Estimated by a model fitted to DFT

With ML-predicted r2SCAN+rVV10, we obtain for TiSi$_2$ (021) (Cmcm) grown on cubic Li$_2$Se (111) (remark: this method failed a lab check: work of separation) a work of separation of 0.44 J/m². With ML-predicted r2SCAN+rVV10, we obtain for monoclinic ZrTe$_3$ (001) grown on cubic Ge (111) (remark: this method failed a lab check: work of separation) a work of separation of 0.67 J/m².